Estimated by a model fitted to DFT

Formula, Space group, System, Functional, Remark, Depth of the 0/-1 level below the CBM [eV]
4H-SiC, P63mc, C at a Si site paired with a Co interstitial, ML-predicted HSE06, shallow levels aren't counted, 0.16